# Machine-learning estimates for materials that may not exist (not first-principles results)

[ML-r2SCAN meta-GGA] Tl2RuGe3O9 [P6_3/m]: conduction-band effective mass = 7.8 m_0
[ML-r2SCAN meta-GGA] CsRbCu3SnF12 [Pmn2_1]: conduction-band effective mass = 6.4 m_0
[ML-r2SCAN+rVV10] KLuMgTe3 [C2/c]: conduction-band effective mass = 0.58 m_0
[ML-r2SCAN meta-GGA] CaCdOSe [P6_3mc]: conduction-band effective mass = 0.227 m_0
[ML-r2SCAN+rVV10] AlSi2C2N [P3m1]: conduction-band effective mass = 0.40 m_0
[ML-r2SCAN meta-GGA] MgNbO4 [P-1]: conduction-band effective mass = 4.2 m_0
[ML-r2SCAN meta-GGA] CsBeB3O6 [Pna2_1]: conduction-band effective mass = 0.57 m_0
[ML-r2SCAN+rVV10] K6HI2Cl3 [P-1]: conduction-band effective mass = 0.86 m_0
[ML-r2SCAN+rVV10] C14H8Co2N6O [C2/c]: conduction-band effective mass = 6.2 m_0
[ML-r2SCAN+rVV10] ordered As2Te1.5S1.5 [Cm]: conduction-band effective mass = 0.218 m_0
[ML-r2SCAN+U] CaZn4Ag3Mo4F24 [Pbca]: conduction-band effective mass = 0.61 m_0
[ML-r2SCAN+rVV10] Hf5H9NO6Sn2S [P-1]: conduction-band effective mass = 1.33 m_0